formula  space group  case  theory  result
CdSe  P63mc  temperature: 300  ML-r2SCAN  directionally averaged lattice thermal conductivity κ_l at 300 K for a monoisotopic composition (Peierls–Boltzmann equation, r2SCAN) 6.0 W/m·K
MoS3  P21/c  at 300 K  ML-r2SCAN  lattice thermal conductivity κ_pure of isotopically pure material 13.5 W/m·K
CuCsPoTe2Se  P212121  at T = 300 K  ML-r²SCAN+rVV10  lattice thermal conductivity κ_pure of isotopically pure material 0.47 W/m·K
C7H7IN2O3  C2/m  at T = 300 K  ML-r2SCAN  lattice thermal conductivity κ_pure of isotopically pure material 1.50 W/m·K
Ba4OI6  P63mc  at T = 300 K  ML-r²SCAN+rVV10  lattice thermal conductivity κ_pure of isotopically pure material 0.54 W/m·K
SnCoTa  R-3m  -  ML-r2SCAN  directionally averaged lattice thermal conductivity κ_l at 300 K for a monoisotopic composition (Peierls–Boltzmann equation, r2SCAN) 16.9 W/m·K
Zn2Si2Sn2RhWO12  Fm-3m  at T = 300 K  ML-r2SCAN  lattice thermal conductivity κ_pure of isotopically pure material 1.97 W/m·K
Zr2N2Po  C2/c  -  ML-r2SCAN  directionally averaged lattice thermal conductivity κ_l at 300 K for a monoisotopic composition (Peierls–Boltzmann equation, r2SCAN) 6.4 W/m·K
SnBeAg2S4  I-42m  at T = 300 K  ML-r2SCAN  lattice thermal conductivity κ_pure of isotopically pure material 1.33 W/m·K
TiCaO3  P4mm  temperature: 300  ML-r2SCAN  directionally averaged lattice thermal conductivity κ_l at 300 K for a monoisotopic composition (Peierls–Boltzmann equation, r2SCAN) 5.6 W/m·K
NbAg3Se2S2  Cmm2  temperature: 300  ML-r2SCAN  directionally averaged lattice thermal conductivity κ_l at 300 K for a monoisotopic composition (Peierls–Boltzmann equation, r2SCAN) 1.75 W/m·K
NiRb2O3  Cmce  at T = 300 K  ML-r²SCAN+U  lattice thermal conductivity κ_pure of isotopically pure material 1.60 W/m·K
Cs4KSiBiAs2  P-1  temperature: 300  ML-r2SCAN  directionally averaged lattice thermal conductivity κ_l at 300 K for a monoisotopic composition (Peierls–Boltzmann equation, r2SCAN) 0.255 W/m·K
fresnoite-type V3Tl2O8  -  at T = 300 K  ML-r²SCAN+U  lattice thermal conductivity κ_pure of isotopically pure material 0.95 W/m·K
HfMn5O12  C2/m  at 300 K  ML-r²SCAN+U+rVV10  lattice thermal conductivity κ_pure of isotopically pure material 43 W/m·K
Ag3In3TiK2Te9  C2/c  temperature: 300  ML-r2SCAN  directionally averaged lattice thermal conductivity κ_l at 300 K for a monoisotopic composition (Peierls–Boltzmann equation, r2SCAN) 0.248 W/m·K
ScCu3O6H6Cl3  P-3m1  at T = 300 K  ML-r2SCAN  lattice thermal conductivity κ_pure of isotopically pure material 2.77 W/m·K
InTlS2  I4/mcm  at T = 300 K  ML-r²SCAN+rVV10  lattice thermal conductivity κ_pure of isotopically pure material 0.96 W/m·K
Ga2SeS  P3m1  -  ML-r2SCAN  directionally averaged lattice thermal conductivity κ_l at 300 K for a monoisotopic composition (Peierls–Boltzmann equation, r2SCAN) 19.1 W/m·K
RhAgSe2  I-42d  -  ML-r²SCAN+rVV10  directionally averaged lattice thermal conductivity κ_l at 300 K for a monoisotopic composition (Peierls–Boltzmann equation, r2SCAN) 0.82 W/m·K
BaCu2Se2  Pnma  -  ML-r²SCAN+rVV10  directionally averaged lattice thermal conductivity κ_l at 300 K for a monoisotopic composition (Peierls–Boltzmann equation, r2SCAN) 0.99 W/m·K
Sn2Zn2PAs3  C2  at T = 300 K  ML-r²SCAN+rVV10  lattice thermal conductivity κ_pure of isotopically pure material 18.8 W/m·K
ZnRb2GeTe4  C2/c  -  ML-r2SCAN  directionally averaged lattice thermal conductivity κ_l at 300 K for a monoisotopic composition (Peierls–Boltzmann equation, r2SCAN) 0.315 W/m·K
GaKRb2Sb2  Ibam  -  ML-r2SCAN  directionally averaged lattice thermal conductivity κ_l at 300 K for a monoisotopic composition (Peierls–Boltzmann equation, r2SCAN) 0.81 W/m·K
InKO2  Pbca  at T = 300 K  ML-r2SCAN  lattice thermal conductivity κ_pure of isotopically pure material 1.28 W/m·K
CaTeO3  P21/c  at T = 300 K  ML-r2SCAN  lattice thermal conductivity κ_pure of isotopically pure material 2.20 W/m·K
Tl2MgSnTe4  P4/mbm  temperature: 300  ML-r²SCAN+rVV10  directionally averaged lattice thermal conductivity κ_l at 300 K for a monoisotopic composition (Peierls–Boltzmann equation, r2SCAN) 0.44 W/m·K
Pa2RbCs2Fr3O8  Ima2  at T = 300 K  ML-r2SCAN  lattice thermal conductivity κ_pure of isotopically pure material 0.90 W/m·K
KLiCeO3  P21/m  temperature: 300  ML-r2SCAN  directionally averaged lattice thermal conductivity κ_l at 300 K for a monoisotopic composition (Peierls–Boltzmann equation, r2SCAN) 2.83 W/m·K
PdGeS3  Pnnm  at T = 300 K  ML-r²SCAN+rVV10  lattice thermal conductivity κ_pure of isotopically pure material 14.1 W/m·K
GeTe  Pnma  -  ML-r²SCAN+rVV10  directionally averaged lattice thermal conductivity κ_l at 300 K for a monoisotopic composition (Peierls–Boltzmann equation, r2SCAN) 3.4 W/m·K
BAl4Sb5  Imm2  -  ML-r²SCAN+rVV10  directionally averaged lattice thermal conductivity κ_l at 300 K for a monoisotopic composition (Peierls–Boltzmann equation, r2SCAN) 41 W/m·K